ML-PBEsol + spin-orbit coupling predicts that trigonal Ca9LaAl7Ir intermetallic (P3m1, #156) has an electron-phonon resistivity at 300 K of 102 micro-ohm cm.

ML-r2SCAN meta-GGA gives ScTi63 (P42/mnm) an elastic shear modulus of 48.6 GPa.

ML-r2SCAN+rVV10 predicts that amorphous P57Fe34Ga9 oxide (remark: a learned potential made the glass) has a density of 3.25 g/cm3.

ML-r2SCANh predicts that trigonal potassium mercury aluminum fluoride KHgAlF6 (P-31c, #163) has a high-frequency dielectric constant ε_∞ of 2.05.